ML-r2SCAN+rVV10 predicts that BaPbZr2O6 (space group P2_1, monoclinic) has a compression modulus of 143 GPa.
ML-r2SCAN+rVV10 predicts that KPrSiS4 (space group P2_1, monoclinic) has a compression modulus of 27.8 GPa.